Output of a DFT surrogate for possibly hypothetical materials (not first-principles results)

compound & symmetry & system & functional & remark & result \\
\hline
IrSn on top of AlN(10-10) & - & - & ML-r2SCAN with HSE06 band edges & this method failed a lab check & electron barrier 3.12 eV \\
Y2BiTe3 & P-4m2, No. 115 & (102) slab & ML-r2SCAN+rVV10 & - & surface energy 0.61 J/m² \\
non-crystalline Sc18Ge45Se37 & - & - & ML-r2SCAN+rVV10 & a learned potential made the glass & formation energy -0.52 eV/atom \\
TlCu3Ti2S5 & P-6m2 & (10-10) surface & ML-RPBE & - & adsorption energy of H by RPBE 0.02 eV \\
non-crystalline 85.7SiO2·9.1Al2O3·5.1P2O5 & - & - & ML-r2SCAN+rVV10 & a learned potential made the glass & formation energy -2.93 eV/atom \\
In4Cu2O & I4/mmm, No. 139 & - & ML-DFT (r2SCAN) & - & shear modulus 30.4 GPa \\
InxGa1−xAs (x = 0.5625)/AlP, pseudomorphic on InP(001) & - & - & ML-HSE06 + SOC & this method failed a lab check & hole barrier from the first layer into the second 0.64 eV \\
largely disordered CuRe/a-ZrO2 interface & - & - & ML-DFT (r2SCAN) & a learned potential made the glass; this method failed a lab check & effective work function 4.13 eV \\
Hf44PtB90 & Cmmm, No. 65 & - & ML-DFT (PBEsol) & - & formation energy -0.98 eV per atom \\
non-crystalline 69.5Al2O3·30.5HfO2 & - & - & ML-r2SCAN+rVV10 & a learned potential made the glass & Young's modulus 159 GPa \\
B3SnGeBiAs2 & R3m, No. 160 & - & ML-DFT (r2SCAN) & - & shear modulus 56 GPa \\
Ba6OTe3S2 & C2/m, No. 12 & - & ML-r2SCAN+rVV10 & - & electron effective mass 0.49 electron masses \\